Estimates, from a fitted model

Columns: ML-estimated volume per atom V₀ [Å³]; ML-estimated shear modulus [GPa]; ML-estimated thermal conductivity [W/mK]; ML-estimated enthalpy of formation [eV/atom]; ML-estimated hardness [GPa]
Li3H2OsO6: 10.2, 19, 2.44, -1.55, 3.15
LaRuGe: 22, 41, 10.3, -0.70, 6.1
sodium lead nitride NaPbN: 18.6, 25, 3.27, -0.03, 2.59
Br2F6NSb: 20, 5.2, 0.92, -1.32, 0.77
BaAgNiO5Cl2: 16.2, 16, 1.08, -1.08, 2.29
intermetallic LiAgIr2: 14.2, 73, 63, -0.05, 3.94
sodium iron chloride NaFe2Cl6: 23, 9, 1.82, -1.32, 1.08
sodium nickel oxide Na3NiO2: 14.8, 24, 3.24, -1.35, 3.05
SrGaPO: 19.6, 43, 5.5, -1.81, 6.4
Rb3La2B3O9: 15.7, 23, 1.63, -2.94, 4.34
Sn2SbPS6: 24, 14, 0.92, -0.42, 1.29
strontium lutetium selenide SrLu2Se4: 26, 29, 1.75, -2.13, 2.61
Zn2Ag2HgGeSe6: 24, 19, 0.416, -0.42, 1.69
Rb2In2P2HN10: 14.8, 32, 2.49, -0.27, 4.65
potassium yttrium iridium oxide K3Y3IrO16: 14.8, 25, 1.88, -1.85, 4.02
bismuth chromium sulfide BiCrS: 22, 21, 1.88, -0.43, 2.04
silver mercury tin telluride Ag2HgSnTe4: 32, 13, 0.80, -0.15, 1.00
sodium tin selenide Na2SnSe3: 28, 10, 0.97, -0.91, 0.89
cesium chromium vanadium fluoride Cs0.86Cr1.25V0.75F6: 15.2, 24, 1.44, -3.08, 4.40
holmium manganese germanide HoMn2Ge2: 17.3, 53, 5.0, -0.54, 4.27
Si4PtN2Cl4F12: 17.9, 8, 1.68, -2.29, 2.28
HgGdS: 23, 31, 7.6, -1.39, 1.86
Mn3Co29Si4B10: 9.8, 100, 8.2, -0.33, 9.8
YSbO4: 12.6, 69, 5.6, -2.70, 6.8